Approximate values from a learned model for possibly hypothetical materials

| formula | theory | n-SBH [eV] |
|---|---|---|
| TiN (001) in contact with wolframite-structured InTaO₄ (010) | ML-r2SCAN+rVV10 with HSE06 band edges | 1.12 |
| Al3Sc(111) on CaCO3(10−14) (calcite structure) | ML-r2SCAN+rVV10 with HSE06 band edges | 2.92 |
| Re (0001) in contact with Sr-terminated orthorhombic perovskite-structured SrHfO₃ (101) | ML-r2SCAN+rVV10 with HSE06 band edges | 2.35 |
| Pb(111) on AlF3(10−10) (rhombohedral trifluoride structure) | ML-r2SCAN+rVV10 with HSE06 band edges | 1.60 |
| Ir (001) in contact with Ga₂O₃ (100) (β-gallia type) | ML-r2SCAN+rVV10 with HSE06 band edges | 0.85 |
| Ba (110) in contact with TiO₂ (001) (anatase type) | ML-r2SCAN+rVV10 with HSE06 band edges | -0.07 |
| Rh (111) in contact with calcite-structured MgCO₃ (10−14) | ML-r2SCAN+rVV10 with HSE06 band edges | 3.00 |
| Ta (110) in contact with monazite-structured LaPO₄ (010) | ML-r2SCAN+rVV10 with HSE06 band edges | 2.89 |
| TiN (001) in contact with molybdite-structured MoO₃ (100) | ML-r2SCAN+rVV10 with HSE06 band edges | 0.37 |
| Ni (111) in contact with BaO-terminated cubic perovskite-structured BaSnO₃ (001) | ML-r2SCAN+rVV10 with HSE06 band edges | -0.19 |
| Pt₃Sn (111) in contact with β-YF3-structured YF₃ (001) | ML-r2SCAN+rVV10 with HSE06 band edges | 4.96 |
| Pd (111) in contact with Li-terminated γ-LiAlO2-structured LiAlO₂ (101) | ML-r2SCAN+rVV10 with HSE06 band edges | 3.38 |